1. SrCaMo2O8 (I-4m2): ML-r²SCAN static dielectric constant ε0 8.0
2. (VSe)2(Hf2Se4)(SeH)2·2H2O (P-1, No. 2): ML-r²SCAN+U+rVV10 and HSE06 static dielectric constant ε0 9.4
3. LiZnGaAs2 (P-4m2, No. 115): ML-HSEsol static dielectric constant ε0 16.1
4. Hf6Ga2W2O21 (P-4b2, No. 117): ML-r²SCANh static dielectric constant ε0 28.8
5. Ac2Hf2O7 (Fd-3m, No. 227): ML-r²SCAN static dielectric constant ε0 27.3
6. GaAsO3 (R3m, No. 160): ML-PBE0 static dielectric constant ε0 8.9
7. Be3Eu4Ge3O12Se (P-43n): ML-r²SCAN+U and HSE06 static dielectric constant ε0 10.4
8. C3H5Ga5O3Zn (Cc, No. 9): ML-r²SCAN and r²SCAN+rVV10 static dielectric constant ε0 6.26
9. HgMg2Se2Te (Cmc21, No. 36): ML-r²SCAN and r²SCAN+rVV10 static dielectric constant ε0 10.0
10. ErAlWO6 (P312): ML-r²SCAN static dielectric constant ε0 23.0
11. Na2GeS3 (P21/c, No. 14): ML-r²SCAN static dielectric constant ε0 8.0
12. FeGeO3 (P31, No. 144): ML-PBEsol+U static dielectric constant ε0 11.1
13. C8H4KNO2 (P21/c): ML-HSEsol static dielectric constant ε0 4.52
14. ordered Al3Zn0.5Cd0.5Si4Sb5 (Cm, No. 8): ML-r²SCAN static dielectric constant ε0 13.8
15. CaMnSe2 (R-3m, No. 166): ML-r²SCAN and r²SCAN+rVV10 static dielectric constant ε0 17.5
16. BaAg2SnSe3S (P1, No. 1): ML-r²SCAN and r²SCAN+rVV10 static dielectric constant ε0 12.6
17. BaTi2SnO6 (R3m, No. 160): ML-r²SCAN static dielectric constant ε0 74
18. Hg4Sb2O9 (P63/m, No. 176): ML-r²SCAN static dielectric constant ε0 12.9
19. CsLu(SeO3)Cl2 (P21/c, No. 14): ML-r²SCAN and r²SCAN+rVV10 static dielectric constant ε0 7.0
20. Na2CaP4O12 (P4/nbm, No. 125): ML-r²SCAN static dielectric constant ε0 6.9
21. KYO2 (P63/mmc, No. 194): ML-r²SCAN static dielectric constant ε0 12.8
22. Gd3BO6 (R-3): ML-GGA-PBEsol static dielectric constant ε0 14.4
23. Ta3Al2Ir3O12 (C2/c, No. 15): ML-r²SCAN static dielectric constant ε0 18.3
24. LiDyW2O8 (P2/c): ML-r²SCAN static dielectric constant ε0 15.5
25. BaSrScTaO6 (I-4, No. 82): ML-PBEsol+U static dielectric constant ε0 44.8
26. TmCuGa5O10 (Ibam, No. 72): ML-r²SCAN and HSE06 static dielectric constant ε0 12.9
27. CsCuZrS3 (Cmcm, No. 63): ML-r²SCAN static dielectric constant ε0 43.1
28. Y2MoO6 (P42/mnm): ML-r²SCAN static dielectric constant ε0 43.3
29. Ta2V4O9 (Pbcn, No. 60): ML-r²SCAN0 static dielectric constant ε0 13.2
30. NaInTe (Pnma, No. 62): ML-r²SCAN+rVV10 static dielectric constant ε0 25.2
31. Tl2Bi2S6 (Immm, No. 71): ML-r²SCAN static dielectric constant ε0 77
32. GaS (P63/mmc, No. 194): ML-r²SCAN static dielectric constant ε0 8.0